Estimates, from a fitted model

For each compound: ML-estimated thermal conductivity [W/(m K)]; ML-estimated volume per atom [Å³]; ML-estimated bulk modulus B [GPa]; ML-estimated Debye temperature [kelvin]
Sb1.8Ga0.2S3 1.0 24.3 29.3 220
Tl3BTe3 0.48 31.1 18.4 100
Ba3GaSb3 0.9 37.5 30.6 180
La2SeO5 2.4 15.76 91 330
Mg0.94Zn0.06O 15 9.33 162 890
FeCrBi 5.8 17.71 78 250
BiGdS3 0.75 23.6 60 230
Te0.9S0.1 1.2 32.4 20.0 150
Ir2Sn2CdSe5S2 1.6 23.0 56 200
Ta3Ru6Rh 17 14.74 286 350
ZnSnPSb 3.0 26.3 61 280
BiBeK 6.3 29.2 27.8 220
Ag2TiS3 0.38 19.46 56 200
F-43m TiCoO 9 10.71 205 550
VI5 0.68 38.3 10.1 100
Co3Te6As2 2.0 22.5 57 230
Li8GeSb4 2.1 20.9 30.3 280
Ni0.05Mn1.95TeO4 1.7 14.04 74 330
Cu3GeP7 4.2 17.32 85 420
ZnSnP1.51As0.49 3.9 23.1 68 330
Bi3Sm2Rb3Se6S3 0.56 30.3 35.0 190
Br0.25N3.46O0.22Si3 17 12.12 176 810
Lu6MnTe2 2.4 25.5 66 190
Pt2Mg3 61 17.72 98 290
BaK6Te4 1.2 42.1 17.0 160
Cu0.45Ag0.5In0.9V0.1Te2 1.2 30.8 38.3 170
I41/a In21Pt7.96Ni0.04 30 21.3 98 230
RhBa2SbO6 3.5 13.62 152 400
SrIn2Se4 1.1 28.9 32.5 200
Sr3Na0.98K0.02WO6 1.7 14.53 88 370
cubic Mg0.92Co0.08In10O16 (Fd-3m) 7.3 12.97 168 420
W4Dy2Y2Rb2O19 2.3 13.52 121 340